ML estimates for real and hypothetical materials:

Compound  Method  Remark  Result
amorphous Sc64Si36 oxynitride with 29% N  ML-HSE06 hybrid DFT  a learned potential made the glass  predicted band gap (tail states included) 4.11 eV
amorphous Ga₃₄S₅Te₅₂Ge₉  ML-HSE06 hybrid DFT  a learned potential made the glass  predicted energy gap excluding band tails 1.69 eV
amorphous Ge₂₂As₁₇Si₂₄Se₃₇  ML-HSE06 hybrid DFT  a learned potential made the glass  predicted energy gap excluding band tails 1.91 eV
amorphous Sb28Ga8S64  ML-HSE06 hybrid DFT  a learned potential made the glass  predicted energy gap excluding band tails 2.12 eV